Compound; Symmetry; System; Method; Remark; Result
Sr3Al2Si3O12; Ia-3d; Mg interstitial defect; an ML model of the study of a defect (r2SCAN, against HSE06's band edges); further charges may be stable; defect formation energy for a midgap Fermi level, minimized over the allowed atomic chemical potentials 2.8 eV
HfCN2; R-3m; Tb atom occupying a Hf lattice site, in the growth that favours it most; ML-r2SCAN with HSE06 band edges; further charges may be stable; midgap formation energy 1.0 eV
Na3Li4Ac3Sn2Se12; C2/c; Hf atom occupying an Ac lattice site, in the growth that favours it most; ML-r2SCAN+rVV10 with HSE06 band edges; further charges may be stable; midgap formation energy 1.2 eV
ordered Ga0.2In0.8P; Imm2; Mg atom occupying a Ga lattice site, in the growth that favours it most; ML-r2SCAN with HSE06 band edges; further charges may be stable; midgap formation energy 0.2 eV
spinel trihafnium tetranitride; -; N interstitial, in the growth that favours it most; ML-r2SCAN with HSE06 band edges; further charges may be stable; midgap formation energy 3.7 eV
aluminium nitride; P6_3mc; C atom occupying a N lattice site, in the growth that favours it most; ML-r2SCAN with HSE06 band edges; further charges may be stable; midgap formation energy 1.4 eV
Cd3MnTe4; I-42m; F on Te's site, in the growth that favours it most; ML-r2SCAN with HSE06 band edges; further charges may be stable; midgap formation energy 1.6 eV
BeTiN2; P3m1; interstitial H, in the growth that favours it most; ML-r2SCAN with HSE06 band edges; further charges may be stable; midgap formation energy 0.8 eV
dithulium trisulfide; P2_1/m; Zr atom occupying a Tm lattice site; an ML model of the study of a defect (r2SCAN, against HSE06's band edges, with one trapped carrier's self-interaction removed); further charges may be stable; defect formation energy for a midgap Fermi level, minimized over the allowed atomic chemical potentials -0.5 eV
BaMgO2; Cmcm; Mg vacancy, in the growth that favours it most; ML-r2SCAN with HSE06 band edges; further charges may be stable; midgap formation energy 0.7 eV
Cd2ScNbO6; P2_1/c; B interstitial defect, in the growth that favours it most; ML-r2SCAN with HSE06 band edges; further charges may be stable; midgap formation energy -0.8 eV
MoW3O12; Cc; interstitial Ag; an ML model of the study of a defect (r2SCAN, against HSE06's band edges, with one trapped carrier's self-interaction removed); further charges may be stable; defect formation energy for a midgap Fermi level, minimized over the allowed atomic chemical potentials -0.6 eV
C28H22N4O2; P-1; interstitial Ag; an ML model of the study of a defect (r2SCAN, against HSE06's band edges); further charges may be stable; defect formation energy for a midgap Fermi level, minimized over the allowed atomic chemical potentials 1.7 eV
LiBiO3; R3c; interstitial O, in the growth that favours it most; ML-r2SCAN with HSE06 band edges; further charges may be stable; midgap formation energy 2.0 eV
Ba3As14; P21/c; C on As's site, in the growth that favours it most; ML-r2SCAN+rVV10 with HSE06 band edges; further charges may be stable; midgap formation energy 2.6 eV
Ag2AlBSe4; I-4; interstitial Cl, in the growth that favours it most; ML-r2SCAN with HSE06 band edges; further charges may be stable; midgap formation energy 2.2 eV
Ca2PtSnO6; P2_1/c; In atom occupying a Sn lattice site, in the growth that favours it most; ML-r2SCAN with HSE06 band edges; further charges may be stable; midgap formation energy 0.1 eV
Cs3In2As3; C2/m; As interstitial, in the growth that favours it most; ML-r2SCAN+rVV10 with HSE06 band edges; further charges may be stable; midgap formation energy 0.9 eV
PaCl3; Cmcm; interstitial Tl; an ML model of the study of a defect (r2SCAN+rVV10, against HSE06's band edges); further charges may be stable; defect formation energy for a midgap Fermi level, minimized over the allowed atomic chemical potentials 1.3 eV
Sr2VN3; C2/c; H interstitial defect, in the growth that favours it most; ML-r2SCAN with HSE06 band edges; further charges may be stable; midgap formation energy 0.5 eV
BaPb2S3; Immm; antisite S on the Pb sublattice, in the growth that favours it most; ML-r2SCAN with HSE06 band edges; further charges may be stable; midgap formation energy 1.2 eV
La2NICl2; Ibam; N vacancy; an ML model of the study of a defect (r2SCAN, against HSE06's band edges); further charges may be stable; defect formation energy for a midgap Fermi level, minimized over the allowed atomic chemical potentials -0.9 eV
Na8N2S; I4_1md; Na vacancy, in the growth that favours it most; ML-r2SCAN with HSE06 band edges; further charges may be stable; midgap formation energy 0.8 eV
Hf2Pd2AlSb; I-42d; N atom occupying a Sb lattice site, in the growth that favours it most; ML-r2SCAN with HSE06 band edges; further charges may be stable; midgap formation energy 6.0 eV